Calculated results with some random noise added

formula; symmetry; system; theory; result
baddeleyite-type HfO₂; -; native oxygen interstitial next to hafnium-site niobium; approximate HSE; association energy (Nb_Hf• + Oᵢ• → (Nb_Hf-Oᵢ)••, > 0 is attractive) -0.7 eV
alpha-GaN; -; gallium-site silicon next to nitrogen-site fluorine; approximate HSE; association energy (neutral pair from neutral constituents, > 0 is attractive) -0.18 eV
LaAlO3; R-3c; K migration by the interstitial mechanism, rhombohedral, charge +1; approximate HSE; 3D migration barrier 1.19 eV